Approximate values from a learned model for known or invented materials (not first-principles results):

| compound | space group | theory | static k value |
|---|---|---|---|
| Y3NbO7 | P-1 | ML-DFT-r2SCAN | 38 |
| paraelectric tin thiohypodiphosphate | - | ML-r²SCAN and HSE06 | 35 |
| Mo2N6Sm | P-1 | ML-r²SCAN+U and HSE06 | 19 |
| Ag6O6S | R-3 | ML-DFT-r2SCAN | 13 |
| CaZrN2 | R-3m | ML-DFT-r2SCAN | 80 |
| AsFr2NaO4 | P21/m | ML-DFT-r2SCAN | 9 |
| O9Pd2Rb6Ta2 | P-1 | ML-DFT-r2SCAN | 8 |
| Se7Zr3 | C2/m | ML-r²SCAN+rVV10 and PBEsol+U | 26 |
| Ba4GeO12Zr3 | R3m | ML-DFT-HSE06 | 34 |
| Ca3Co2Cr5O10 | R-3m | ML-r²SCAN, with HSE06's ε∞ | 12 |
| O8P2TaTl | P-3m1 | ML-r²SCAN+U, with HSE06's ε∞ | 16 |
| La2MgO2Se2 | P42/nmc | ML-DFT-r2SCAN | 17 |
| magnesium hydrogen sulfate (Mg(HSO4)2) | P21/c | ML-DFT-r2SCAN | 4.8 |
| Ni2V3O8 | P1 | ML-r²SCAN+U and HSE06 | 19 |
| GaMgSe4Y | I-4 | ML-r²SCAN and r²SCAN+rVV10 | 13 |
| AsKMoS | R3m | ML-r²SCAN+rVV10 and HSE06 | 13 |